Surrogate-model predictions

With surrogate HSE, we obtain for a F interstitial paired with Fe incorporated on the Hf sublattice in monoclinic hafnium oxide a pair binding energy for neutral defects (energy released on pairing) of 0.64 eV.
With ML-predicted HSE, we obtain for N incorporated on the C sublattice paired with F incorporated on the Si sublattice in 4H-silicon carbide a pair binding energy for F_Si[0] + N_C[+1] -> (F_Si-N_C)[+1] (energy released on pairing) of 1.53 eV.
With surrogate HSE, we obtain for Al on Zn's site next to interstitial Co in wurtzite ZnO (P63mc) (remark: shallow levels aren't counted) a transition level ε(+3/+2) measured from the VBM of 0.74 eV.
Calculations on N on O's site next to interstitial Cu in monoclinic ZrO2 (P21/c) with ML-predicted HSE yield a pair binding energy for N_O[+2] + Cu_i[+2] -> (N_O-Cu_i)[+4] (energy released on pairing) of -0.45 eV.
With ML-HSE, we obtain for interstitial Pd (Pd_i) diffusion in zincblende cadmium telluride (F-43m, #216) (neutral charge state) a migration barrier of 0.48 eV.
Calculations on Ga incorporated on the Al sublattice paired with Ag incorporated on the La sublattice in rhombohedral lanthanum aluminate with surrogate HSE yield a pair binding energy for Fermi energy at the valence band edge (energy released on pairing) of 0.14 eV.
With estimated HSE, we obtain for W incorporated on the Al sublattice paired with As incorporated on the N sublattice in wurtzite aluminum nitride (P63mc, #186) a pair binding energy for Fermi energy at mid-gap (energy released on pairing) of 0.86 eV.
With surrogate HSE, we obtain for Zn on Al's site next to interstitial K in alpha-Al2O3 (R-3c) a pair binding energy for Zn_Al[+1] + K_i[+1] -> (Zn_Al-K_i)[+2] (energy released on pairing) of 0.06 eV.
With estimated HSE, we obtain for Mn incorporated on the Hf sublattice paired with Ga incorporated on the Hf sublattice in ordered Hf0.5Zr0.5O2 (Pc, #7) (atomically ordered alloy) a pair binding energy for Ga_Hf[0] + Mn_Hf[+1] -> (Ga_Hf-Mn_Hf)[+1] (energy released on pairing) of 0.43 eV.
Calculations on a Cl interstitial paired with Ti incorporated on the Ga sublattice in monoclinic gallium oxide with estimated HSE (remark: shallow levels aren't counted) yield a transition level ε(+1/0) measured down from the CBM of 1.17 eV.
With estimated HSE, we obtain for Hf incorporated on the Ga sublattice paired with Al incorporated on the Ga sublattice in alpha-gallium nitride a pair binding energy for neutral defects (energy released on pairing) of 0.02 eV.
With ML-predicted HSE, we obtain for Ti incorporated on the Y sublattice paired with C incorporated on the O sublattice in cubic yttrium oxide (Ia-3, #206) (remark: shallow levels aren't counted) a transition level ε(+2/+1) measured from the VBM of 3 eV.
Calculations on As on N's site next to Zn on B's site in h-BN (P63/mmc) with estimated HSE (remark: shallow levels aren't counted) yield a transition level ε(+1/0) measured down from the CBM of 3.5 eV.
With surrogate HSE, we obtain for As on Si's site next to Pd on Si's site in diamond cubic Si (Fd-3m) (remark: shallow levels aren't counted) a transition level ε(+1/0) measured from the VBM of 0.55 eV.
Calculations on Ta incorporated on the Ga sublattice paired with Ga on the As site in cubic gallium arsenide with ML-estimated HSE (remark: shallow levels aren't counted) yield a transition level ε(0/-1) measured from the VBM of 1.21 eV.
Calculations on a Fe interstitial paired with a vacant Si site in alpha-quartz silica with ML-predicted HSE yield a pair binding energy for Fermi energy at the valence band edge (energy released on pairing) of 2.58 eV.
Calculations on a Mn interstitial paired with a C interstitial in beta-silicon nitride with ML-estimated HSE yield a pair binding energy for neutral defects (energy released on pairing) of 2.45 eV.
With estimated HSE, we obtain for I incorporated on the O sublattice paired with Ge incorporated on the La sublattice in hexagonal lanthanum oxide (P-3m1, #164) (remark: shallow levels aren't counted) a transition level ε(0/-2) measured down from the CBM of 1.07 eV.
Calculations on Ta incorporated on the Si sublattice paired with Mo incorporated on the Si sublattice in hafnon (hafnium silicate) with ML-estimated HSE yield a pair binding energy for Fermi energy at the valence band edge (energy released on pairing) of -0.55 eV.
Calculations on Br migration by the interstitial mechanism in SnO2 (P42/mnm) (rutile, charge +1) with surrogate HSE yield a migration barrier of 0.55 eV.
Calculations on Ag on Si's site next to vanadium (V, which isn't a vacancy) on Si's site in zinc-blende SiGe (F-43m) (an ordered alloy) with ML-estimated HSE (remark: shallow levels aren't counted) yield a transition level ε(0/-1) measured from the VBM of 0.46 eV.
Calculations on Sb incorporated on the In sublattice paired with F incorporated on the O sublattice in bixbyite indium oxide with surrogate HSE yield a pair binding energy for F_O[+1] + Sb_In[+2] + 2 e⁻ -> (F_O-Sb_In)[+1] (energy released on pairing) of -0.49 eV.
With ML-predicted HSE, we obtain for F incorporated on the P sublattice paired with As incorporated on the In sublattice in zincblende indium phosphide (F-43m, #216) a pair binding energy for As_In[0] + F_P[0] -> (As_In-F_P)[0] (energy released on pairing) of 1.53 eV.
Calculations on the O self-interstitial paired with Sc incorporated on the In sublattice in InGaZnO4 (IGZO) (P2/m, #10) (atomically ordered alloy) with surrogate HSE yield a pair binding energy for Sc_In[0] + O_i[-2] -> (Sc_In-O_i)[-2] (energy released on pairing) of 0.27 eV.